| Formula | Symmetry | Method | Zero point energy [meV/atom] |
|---|---|---|---|
| orthorhombic SmLaO3 | Pnma | ML-r2SCAN meta-GGA | 49 |
| tetragonal CuTi5Te9 | P4/mmm | ML-r2SCAN+rVV10 | 25 |
| U9Ti2NbGe3B6 | P-4m2 | ML-r2SCAN meta-GGA | 40 |
| monoclinic Tl9Ca45K6O10 | Pm | ML-r2SCAN meta-GGA | 28 |